Machine-learning estimates, not calculations

Calculations on the Zn(0001)/KLaO₂(101̄4) interface with ML-r²SCAN+rVV10 (remark: this method failed a lab check: work of separation) yield an ideal work of separation (W_sep) of 0.66 J/m2.
With ML-r²SCAN+rVV10, we obtain for the TbHg(100)/Ca₃Ti₂O₇(100) interface (remark: this method failed a lab check: work of separation) an ideal work of separation (W_sep) of 1.73 J/m2.
With ML-r²SCAN+rVV10, we obtain for the BaWO₄(101)/MgAl₂C₂(0001) interface an ideal work of separation (W_sep) of 0.68 J/m2.
With ML-r²SCAN+rVV10, we obtain for I4/mcm CuAl2(110) on P63/mmc MnBi(10-10) an ideal work of separation (W_sep) of 1.26 J/m2.
With ML-r²SCAN+rVV10, we obtain for the VRh₃(111)/Li₂O(111) interface (remark: this method failed a lab check: work of separation) an ideal work of separation (W_sep) of 0.86 J/m2.
Calculations on the LaZn₅(101̄0)/GdTaO₄(001) interface with ML-r²SCAN+rVV10 (remark: this method failed a lab check: work of separation) yield an ideal work of separation (W_sep) of 1.48 J/m2.
Calculations on the interface between Be(0001) and Li₃PO₄(110) (lithiophosphate type) with ML-r²SCAN+rVV10 (remark: this method failed a lab check: a work of adhesion's change between two substrates) yield a separation work of 0.54 J/m2.
Calculations on the PdCu₃(110)/Ti₃Se₄(101̄0) interface with ML-r²SCAN+rVV10 yield an ideal work of separation (W_sep) of 2 J/m2.
Calculations on the cubic CdS(110)/Bi₂GeO₅(100) interface with ML-r²SCAN+rVV10 yield an ideal work of separation (W_sep) of 0.63 J/m2.
Calculations on P42/mnm TaO2(100) on P21/c Ba2Bi2O5(10-1) with ML-r²SCAN+rVV10 (remark: this method failed a lab check: work of separation) yield an ideal work of separation (W_sep) of 0.47 J/m2.
Calculations on the PdGa(110)/Nb₂GaC(101̄0) interface with ML-r²SCAN+rVV10 yield an ideal work of separation (W_sep) of 2.27 J/m2.
Calculations on the SrPd₂(100)/La₄Ti₃O₁₂(101̄4) interface with ML-r²SCAN+rVV10 (remark: this method failed a lab check: work of separation) yield an ideal work of separation (W_sep) of 1.75 J/m2.
With ML-r²SCAN+rVV10, we obtain for the NbPd₃(112)/monoclinic MoO₂(010) interface an ideal work of separation (W_sep) of 2.07 J/m2.
Calculations on I4/mcm TiSb2(101) on Fdd2 Y3Ge5(010) with ML-r²SCAN+rVV10 yield an ideal work of separation (W_sep) of 1.54 J/m2.
With ML-r²SCAN+rVV10, we obtain for Cmcm ScGe2(010) on P-3m1 PtSe2(0001) an ideal work of separation (W_sep) of 1.42 J/m2.
With ML-r²SCAN+rVV10, we obtain for the MgSiAs₂(101)/CsAu(110) interface an ideal work of separation (W_sep) of 0.74 J/m2.